At the ML-r2SCAN meta-GGA level, a crystalline Ta3ZrN4/HfSiO4 stack, with 7 interfacial O atoms per nm² (remark: a learned potential made the glass; this method failed a lab check) shows an effective work function of the metal on the dielectric of 5.0 eV.